In2SiO3 (001) surface (Pmma) by ML-r2SCAN meta-GGA → work function 4.14 eV